Estimates only: a machine-learned model predicted what each named method would give, and no value below is a calculation or measurement. Some random noise has been added.

When Bi on a host lattice site at an interface site in the PtZn/Si(001) stack (remark: an idealized interface) is treated with ML-estimated r2SCAN, the segregation energy (minimum dopant energy over interface sites minus its energy within the semiconductor) is about -1.4 eV.
With ML-estimated r2SCAN, the interface segregation energy (lowest-energy interface site minus semiconductor bulk site) for the AuCu3 (relaxed from COD 9013496)/Si(001) interface with C substituting for Si (remark: an idealized interface) is about -0.5 eV.
Using ML-estimated r2SCAN, we find that the segregation energy (best interface site versus semiconductor bulk, negative values favour pile-up) for the Rh (fcc)/Si(111) heterointerface hosting the Li_i defect (remark: an idealized interface) is about -1.4 eV.
Density functional theory with ML-estimated r2SCAN puts the dopant segregation energy (positive if the dopant prefers the semiconductor interior to every interface site) for the Mo3Ga/Si(110) heterointerface hosting a substitutional Mg atom (remark: an idealized interface) at -3.57 eV.
If ML-estimated r2SCAN is used for substitutional Sn at the buried interface of Yb-covered Si(111) (remark: an idealized interface), the resulting dopant segregation energy is -0.02 eV.
Question: For Pd at an interstitial site placed at the Cd-on-Si(110) interface (remark: an idealized interface), what is the best-site segregation energy in ML-estimated r2SCAN? Answer: -1.4 eV.
With ML-estimated r2SCAN, the interfacial dopant segregation energy for the Bi/Si(111) interface with N at a site normally held by Si (remark: an idealized interface) is -1.06 eV.
